ZrTiCSb (space group P-3m1) was studied in ML-r2SCAN, where its resistivity times mean free path along worst axis equals 21.5 ×10⁻¹⁶ Ω m².
Within ML-r2SCAN+U, KYMnWO6 (space group P2_1) is found to have a largest atomic moment of 4.2 μB.